{"compound": "YGa6/4H-SiC(0001) interface", "method": "ML-r2SCAN with HSE06 band edges", "remark": "this method failed a lab check", "n-type Schottky barrier [eV]": 1.16}